Surrogate-model predictions for real and hypothetical materials

Calculations on BL NiTaS₃ with ML-r²SCAN+rVV10 (remark: this method failed a lab check) yield a work of separation of 0.346 J m⁻². Calculations on Pm-3m LaMg(100) on Fddd SrN6(001) with ML-r²SCAN+rVV10 with HSE06 band edges (remark: this method failed a lab check) yield an n-type Schottky barrier height of 0.81 eV. With ML-r²SCAN with HSE06's shift, we obtain for amorphous P-Nb-Si-Zr-O (cation ratio P:Nb:Si:Zr = 71:14:11:4) (remark: a learned potential made the glass; this method failed a lab check) a predicted Tauc gap energy ET of 4.47 eV. With ML-r²SCAN+U, we obtain for triclinic CoO₉Se₃Sr₂ in P1̄ (at 300 K) an isotopically pure lattice thermal conductivity of 1.33 W/m·K.